# Estimates from a network trained on simulations for known or invented materials (not calculations)

When a vanadium-for-silicon substitution in tetragonal Cu2ZnSiTe4 (I-42m) is calculated with ML-HSE (remark: further charges may be stable), the (+1/0) CTL above the VBM is 0.0 eV.